Estimates, from a fitted model

Columns: ML-estimated enthalpy of formation [eV per atom]; ML-estimated bulk modulus K [GPa]; ML-estimated thermal conductivity [W m⁻¹ K⁻¹]
In2 La2 O2 [#12]: -2.25, 63, 12.0
Zn0.9Sn0.1Sb [#61]: -0.10, 54, 2.55
Li1 Ru1: 0.04, 120, 46.0
Ga3 Pd1 Pt2 Tb1: -0.88, 140, 21.0
Cl12 K3 Nd1 Rb2 Se1: -1.85, 14, 0.468
Te2 Y9: -0.62, 49, 3.21
Br3 Eu1 [#148]: -2.01, 20, 1.17
Li1 Pt4 Y1: -0.79, 170, 16.6
Mo1 O1 Se1: -1.35, 68, 20.6
Br1 F2 K1 O2: -1.14, 16, 0.84
Ca5Zr3: 0.02, 32, 13.8
C1 Ca2: -0.19, 51, 5.8
Fe11 O24 Te4: -1.51, 110, 3.27
Al4 Ti1: -0.31, 100, 22.8
Br6 Cd1 Cs4: -1.86, 12, 0.391
MnPtO2: -1.38, 190, 71
I1 Lu1 Se1: -1.82, 24, 2.25
Ge3 La1: -0.58, 67, 18.0
Cl1 Cr1 Mg2 Ni1 O4: -2.33, 90, 4.91
Al2 Mg1 O7 Sc2: -3.62, 190, 5.1
As3 Mn1: -0.18, 66, 4.17
Ga1 Ge1 H2 Na1 O5: -1.82, 53, 2.97
ordered In0.25Al0.75: 0.02, 66, 139
Bi1 Cd1 Cl9 Rb4: -1.73, 19, 0.392
As8Se9: -0.12, 14, 1.32
NaMg: 0.02, 15, 62
Al6 Ni1: -0.25, 100, 52
F1 H2 Li1 S1: -1.33, 22, 2.23
Au3 Bi1: 0.03, 110, 27.8
Ag1 Br4 Y1: -1.63, 21, 0.56
Er1 K3 S6 W1: -1.45, 24, 0.92
CdH4Se2Br2: -0.44, 14, 1.05